* film of Ni3S2(01-12) (R32) on PrH2(110) (Fm-3m), fit 2: ML-r2SCAN+rVV10 (remark: this method failed a lab check) work of separation per unit area 2.2 J m⁻²
* junction between In0.3125Al0.3125Ga0.375As0.5Sb0.5 and In0.75Al0.25As0.75P0.25 grown on MgSe(110): ML-HSE06+SOC (remark: this method failed a lab check) band offset CBM(In0.75Al0.25As0.75P0.25) − CBM(In0.3125Al0.3125Ga0.375As0.5Sb0.5) -0.4 eV
* SnSi17C18 in Cm: ML-HSE06+D3 estimated band gap E_g 3.0 eV
* Ca2CuZn2P3 in P6_3/mmc, La at the Ca position, at the allowed chemical potentials that minimize its formation energy: ML-r2SCAN with HSE06 band edges (remark: further charges may be stable) formation energy with the Fermi level at midgap 0.7 eV
* CsBr(100) (Pm-3m) deposited on Co2ZnGeTe4(001) (I-4): ML-r2SCAN+rVV10 with HSE06 band edges band offset VBM(CsBr) − VBM(Co2ZnGeTe4) -2.2 eV
* amorphous Sb35Si9Se31S25: ML-r2SCAN with HSE06's shift (remark: a learned potential made the glass; this method failed a lab check) estimated E_Tauc 1.4 eV
* amorphous B73Mo27 oxide: ML-r2SCAN+rVV10 (remark: a learned potential made the glass) Young's modulus of elasticity 35 GPa
* BaSrZn2O2Se2 in P3m1, N on O's site, in the growth that favours it most: ML-r2SCAN with HSE06 band edges (remark: further charges may be stable) formation energy with the Fermi level at midgap 3.0 eV
* Cs2Ba2SrO4 in R-3m, 300 K: ML-DFT (r2SCAN) lattice thermal conductivity without isotope scattering 1.6 W m-1 K-1
* Cu2MgGeTe4 in I-42m, As at the Ge position: ML-r2SCAN+rVV10 with HSE06 band edges (remark: further charges may be stable) E(0/1+) - E_VBM 0.4 eV
* Bi6SnTe10(0001) slab in R-3m, from the bulk band edges: ML-hybrid DFT (HSE06) IP 5.2 eV
* Ag2ZnGeTe2S2 in C2, (001) surface: ML-r2SCAN+rVV10 specific surface energy 0.5 J m⁻²
* Nd0.7Hf0.3O1.65/GaSb interface: ML-r2SCAN with hybrid band edges (remark: a learned potential made the glass; this method failed a lab check; 4f levels left out) band offset CBM(Nd0.7Hf0.3O1.65) − CBM(GaSb) 2.2 eV
* Ta5Re5Ge6 in P6_3/mcm: ML-DFT (r2SCAN) bulk resistivity at room temperature 185 uOhm cm
* ZrPa(BO3)2 in R-3: ML-r2SCANh (remark: without LO-TO splitting) highest Γ-point phonon frequency 1208 cm-1
* amorphous Ca0.66Ge0.22Se0.12: ML-r2SCAN+rVV10 (remark: a learned potential made the glass) Young's modulus of elasticity 33 GPa
* LaAlO3/LaGa0.75In0.25O3 on K0.5Ag0.5TaO3(001): an ML model of a dielectric-dependent hybrid+SOC (remark: this method failed a lab check) band offset CBM(LaGa0.75In0.25O3) − CBM(LaAlO3) 0.1 eV
* Ca5Si3/AlAs(110) Schottky contact: ML-r2SCAN with HSE06 band edges (remark: this method failed a lab check) barrier height Φ_Bn 0.8 eV
* Cu(111) in contact with Al2SiO5(101): ML-r2SCAN+rVV10 (remark: this method failed a lab check) interface separation energy 0.7 J m⁻²
* ZrFeCu in Cmcm, copper–iron anti-site defect pair, charge: 0: ML-DFT (r2SCAN) antisite pair formation energy (nearby sites) 0.1 eV
* Ce2Pt4Ge3In in P-4m2: ML-DFT (r2SCAN) K_0 129 GPa
* KTl2GaF6 in I4/m: ML-hybrid DFT (HSE06) estimated band gap E_g 5.6 eV
* KMo(AsO4)2 in C2/m: ML-r2SCAN+U formation enthalpy -1.7 eV per atom
* amorphous LaZrOxNy (La:Zr = 91:9, O:N = 60:40): ML-r2SCAN with HSE06's shift (remark: a learned potential made the glass; this method failed a lab check) estimated E_Tauc 2.8 eV